rhombohedral Hg$_3$In$_2$S$_6$ [R3] by ML-r2SCAN+rVV10 shifted to the HSE06 gap => direct optical absorption onset E$_{onset}$ at 1 μm⁻¹ 1.51 eV
triclinic AgTlSiS$_3$ [P$\bar{1}$] by ML-r2SCAN+rVV10 shifted to the HSE06 gap => direct optical absorption onset E$_{onset}$ at 1 μm⁻¹ 3.05 eV
RbCdGaS2 [Pcca] by ML-r2SCAN+rVV10 shifted to the HSE06 gap => direct optical absorption onset E$_{onset}$ at 1 μm⁻¹ 2.58 eV
rhombohedral CsTh$_2$(AsS$_4$)$_3$ [R$\bar{3}$] by ML-r2SCAN shifted to the HSE06 gap => direct optical absorption onset E$_{onset}$ at 1 μm⁻¹ 3.18 eV
RbLiTm2O4 [Cmcm] by ML-r2SCAN shifted to the HSE06 gap => direct optical absorption onset E$_{onset}$ at 1 μm⁻¹ 5.83 eV
monoclinic KLi$_2$BiF$_6$ [Cm] by ML-r2SCAN shifted to the HSE06 gap+SOC => direct optical absorption onset E$_{onset}$ at 1 μm⁻¹ 5.89 eV
BiAl2Se3 [No. 12] by ML-r2SCAN+rVV10 shifted to the HSE06 gap => direct optical absorption onset E$_{onset}$ at 1 μm⁻¹ 1.39 eV
Sr4GaTaO8 [Cmmm] by ML-r2SCAN shifted to the HSE06 gap => direct optical absorption onset E$_{onset}$ at 1 μm⁻¹ 5.66 eV
tetragonal LaGdO$_2$I$_2$ [P4mm] by ML-r2SCAN+rVV10 shifted to the HSE06 gap => direct optical absorption onset E$_{onset}$ at 1 μm⁻¹ 4.55 eV
monoclinic CsHg$_2$F$_8$ [C2] by ML-r2SCAN+U shifted to the HSE06 gap => direct optical absorption onset E$_{onset}$ at 1 μm⁻¹ 1.87 eV
monoclinic SmDy$_3$S$_6$ [P2$_1$/m] by ML-r2SCAN shifted to the HSE06 gap => direct optical absorption onset E$_{onset}$ at 1 μm⁻¹ 2.53 eV
C4H8AgNO3S2 [P21/c] by ML-r2SCAN shifted to the HSE06 gap => direct optical absorption onset E$_{onset}$ at 1 μm⁻¹ 4.08 eV
Pb4Zr3TiO12 [Cm] by ML-r2SCAN shifted to the HSE06 gap => direct optical absorption onset E$_{onset}$ at 1 μm⁻¹ 4.18 eV
K3Na(SeO3)2 [P-3m1] by ML-r2SCAN shifted to the HSE06 gap+SOC => direct optical absorption onset E$_{onset}$ at 1 μm⁻¹ 5.53 eV
C3H7CdNO6 [Pna21] by ML-r2SCAN+rVV10 shifted to the HSE06 gap => direct optical absorption onset E$_{onset}$ at 1 μm⁻¹ 6.40 eV
RbNa2TlV2O8 [P-3] by ML-r2SCAN+U shifted to the HSE06 gap => direct optical absorption onset E$_{onset}$ at 1 μm⁻¹ 4.31 eV
cubic K$_2$GeF$_6$ [Fm$\bar{3}$m] by ML-r2SCAN shifted to the HSE06 gap => direct optical absorption onset E$_{onset}$ at 1 μm⁻¹ 9.25 eV
Dy3HoBi8O16F4 [P21/m] by ML-r2SCAN shifted to the HSE06 gap => direct optical absorption onset E$_{onset}$ at 1 μm⁻¹ 3.58 eV
triclinic SnV$_4$O$_{12}$ [P$\bar{1}$] by ML-r2SCAN+rVV10 shifted to the HSE06 gap => direct optical absorption onset E$_{onset}$ at 1 μm⁻¹ 3.81 eV
monoclinic Ca$_2$NiCoSi$_4$O$_{12}$ [C2] by ML-r2SCAN+U shifted to the HSE06 gap => direct optical absorption onset E$_{onset}$ at 1 μm⁻¹ 5.23 eV
orthorhombic KAlFe(CN)$_6$ [Fddd] by ML-r2SCAN shifted to the HSE06 gap => direct optical absorption onset E$_{onset}$ at 1 μm⁻¹ 5.46 eV
triclinic K$_3$La$_3$Cd$_2$Bi$_6$O$_{18}$ [P$\bar{1}$] by ML-r2SCAN shifted to the HSE06 gap => direct optical absorption onset E$_{onset}$ at 1 μm⁻¹ 2.55 eV
orthorhombic Sr$_2$MoO$_4$ [Pccn] by ML-r2SCAN+U shifted to the HSE06 gap => direct optical absorption onset E$_{onset}$ at 1 μm⁻¹ 2.06 eV
Li8V4O11 [P1] by ML-r2SCAN+U shifted to the HSE06 gap => direct optical absorption onset E$_{onset}$ at 1 μm⁻¹ 2.09 eV
C13H7SrNO5 [P-1] by ML-r2SCAN+rVV10 shifted to the HSE06 gap => direct optical absorption onset E$_{onset}$ at 1 μm⁻¹ 3.85 eV
monoclinic BaCo$_3$PdF$_{13}$ [C2] by ML-r2SCAN+U shifted to the HSE06 gap => direct optical absorption onset E$_{onset}$ at 1 μm⁻¹ 2.70 eV
ZnH2C10O4F12 [P-1] by ML-r2SCAN+rVV10 shifted to the HSE06 gap => direct optical absorption onset E$_{onset}$ at 1 μm⁻¹ 4.87 eV
monoclinic NaAgV$_2$O$_4$F$_4$ [P2/c] by ML-r2SCAN shifted to the HSE06 gap => direct optical absorption onset E$_{onset}$ at 1 μm⁻¹ 3.07 eV
triclinic Ca$_2$YTeO$_6$ [P1] by ML-r2SCAN shifted to the HSE06 gap => direct optical absorption onset E$_{onset}$ at 1 μm⁻¹ 2.03 eV
tetragonal RbLiMnSe$_2$ [I$\bar{4}$m2] by ML-r2SCAN+rVV10 shifted to the HSE06 gap => direct optical absorption onset E$_{onset}$ at 1 μm⁻¹ 3.53 eV
monoclinic Se$_{10}$H$_{12}$Cl$_4$O [P2$_1$] by ML-r2SCAN+rVV10 shifted to the HSE06 gap => direct optical absorption onset E$_{onset}$ at 1 μm⁻¹ 2.86 eV
rhombohedral TlBi(NbO$_4$)$_2$ [R$\bar{3}$] by ML-r2SCAN shifted to the HSE06 gap+SOC => direct optical absorption onset E$_{onset}$ at 1 μm⁻¹ 3.21 eV